According to ML-HSE06, monoclinic CO$_3$Rh$_3$ (space group P2$_1$/m) has a predicted band gap of 0.0 eV.

According to ML-HSE06, Bi3Sb3O11 (space group Pn-3) has a predicted band gap of 2.1 eV.

According to ML-HSE06, C3H16Cd2N2O14S3 (space group P-1) has a predicted band gap of 6.3 eV.

At the ML model of an optimally tuned hybrid with spin-orbit coupling level, scheelite-type NaO$_4$Re shows a predicted band gap of 6.5 eV.